- InLu<sub>3</sub> in P6<sub>3</sub>/mmc, hexagonal: ML-DFT-r2SCAN ρ(300 K) 51 μΩ cm
- ordered CuGa<sub>0.5</sub>In<sub>0.5</sub>SeS in C2, monoclinic, at a temperature of 300 K: ML-DFT-r2SCAN phonon thermal conductivity of the isotopically pure crystal 6.0 W/m-K
- Ag<sub>4</sub>Sc<sub>3</sub>Sb in R-3m, rhombohedral: ML-DFT-r2SCAN estimated electronic band gap 0.00 eV
- Nd<sub>2</sub>Mn<sub>2</sub>O<sub>7</sub> in Fd-3m, cubic: ML-r2SCAN+U (remark: without LO-TO splitting) highest Γ-point phonon frequency 669 cm^-1
- CuPSe in Pbcn, orthorhombic, (001) face: ML-DFT-r2SCAN E<sub>surf</sub> 0.32 J/m^2
- AgTa0.25Nb0.75O3/KTa0.75Sb0.25O3 on LaScO3(001): an ML model of a dielectric-dependent hybrid with spin–orbit coupling (remark: this method failed a lab check) conduction band step from AgTa<sub>0.25</sub>Nb<sub>0.75</sub>O<sub>3</sub> to KTa<sub>0.75</sub>Sb<sub>0.25</sub>O<sub>3</sub> 0.65 eV
- junction between InAs and Al<sub>0.6875</sub>Ga<sub>0.3125</sub>As<sub>0.375</sub>Sb<sub>0.625</sub> on In<sub>0.875</sub>Al<sub>0.125</sub>As(001): ML-HSE06 with spin–orbit coupling (remark: this method failed a lab check) valence band step from Al<sub>0.6875</sub>Ga<sub>0.3125</sub>As<sub>0.375</sub>Sb<sub>0.625</sub> to InAs -0.15 eV
- ZrLaY<sub>2</sub>As<sub>4</sub> in Cmmm, orthorhombic: ML-DFT-r2SCAN ħω_p 3.64 eV
- Ti<sub>3</sub>Cu<sub>4</sub>/InP(110) metal-semiconductor junction: ML-DFT-r2SCAN specific interfacial energy -0.64 J/m^2
- NiNa<sub>2</sub>F<sub>4</sub> in C2/m, monoclinic, (100) face: ML-DFT-r2SCAN ionization potential 5.59 eV
- GaScS<sub>3</sub> in P-1, triclinic: ML-r2SCAN and r2SCAN+rVV10 static dielectric constant 11.8
- 75Ta<sub>2</sub>O<sub>5</sub>-25Nb<sub>2</sub>O<sub>5</sub> glass (mol%): ML-r2SCAN with HSE06's shift (remark: a learned potential made the glass; this method failed a lab check) estimated E<sub>g</sub> (Tauc) 4.41 eV